Estimates, from a fitted model

compound | ML-estimated coefficient of thermal conductivity [W/(m K)]
P$_{2}$PdS$_{6}$ | 8.2
I$\bar{4}$2d ZnGeAsP | 10.8
Ge$_{3}$SO$_{9}$ | 4.46
Eu$_{0.7}$Sr$_{0.3}$ClF | 1.49
Hg$_{3}$EuBr$_{5}$Cl$_{3}$ | 0.422
Zn$_{2}$NBr$_{0.92}$Cl$_{0.08}$ | 3.44
P2$_{1}$/m Ga$_{7}$SnAg$_{3}$ | 31.5
Fm$\bar{3}$m Co$_{0.94}$Zn$_{0.06}$O | 7.5
NbI3 | 1.17
SnCrTe$_{3}$ | 1.20
Ia$\bar{3}$d Al$_{5}$Fe$_{3}$S$_{12}$ | 2.41
Sn$_{3}$NiK$_{2}$S$_{8}$ | 1.02
Pnma Ca$_{5}$P$_{4}$ | 2.48
MnAsO$_{3}$ | 3.07
K$_{2}$SiSe$_{3}$ | 0.94
Ti$_{2}$FeRbO$_{6}$ | 2.82
GaAs0.94P0.06 | 16.9
TiZn$_{6}$O$_{8}$ | 3.33
CeOSb$_{0.95}$Bi$_{0.05}$Se$_{2}$ | 0.73
Y3CrP6O18 | 3.23
NbMgO | 17.8
SnLa$_{3}$CsS$_{7}$ | 0.75
BaFPbBiS$_{3}$ | 0.71
Ca$_{4}$Na$_{10}$S$_{9}$ | 4.41
La3Ga5Te12 | 0.85
Zr$_{2}$LaNaO$_{6}$ | 2.40
DyPrS$_{3}$ | 1.47
HfSiS$_{4}$ | 2.72
CoHfO$_{3}$ | 4.28
In$_{3}$AsSe$_{3}$ | 1.50
Er$_{5}$SnSb$_{3}$S | 5.4
CoCrO$_{2}$ | 10.1